Calculated results with some random noise added

compound, symmetry, case, theory, remark, result
monoclinic HfO2, -, nearest-neighbour pair of Zr substituting for Hf and one W atom in place of a host Hf atom, approximate HSE06, -, binding energy (positive if they attract) (W_Hf(-1) + Zr_Hf(0) → W_Hf–Zr_Hf(-1)) -0.29 eV
ZB GaAs, -, complex of substitutional C on the As sublattice and Si on the Ga site, approximate HSE06, -, neutral complex dissociation energy 2.27 eV
silicon, -, V_Si defect with the In-on-Si substitution as its nearest neighbour, approximate HSE06, -, binding energy associated with In_Si(-1) + v_Si(-1) → In_Si–v_Si(-2) 1.88 eV
4H-SiC, P63mc, N_C substitutional defect as a nearest neighbour of the Ga_Si substitutional defect, approximate HSE06, -, Fermi-level-dependent binding energy at the conduction band's bottom 1.13 eV
β-Ga2O3, -, S on O's site next to Si on Ga's site, approximate HSE06, S_O–Si_Ga(+5) has rearranged away from the named sites; S_O–Si_Ga(+5) may not be converged; the host may rearrange around S_O–Si_Ga(+5); S_O(+4) may not be converged; the host may rearrange around S_O(+4), pair binding energy (S_O(+4) + Si_Ga(+1) → S_O–Si_Ga(+5)) -1.85 eV